Calculated results with some random noise added

GaN [P63mc], F interstitial [-1], wurtzite | approximate r2SCAN | rate-limiting migration barrier (along [0 0 1]): 1.98 eV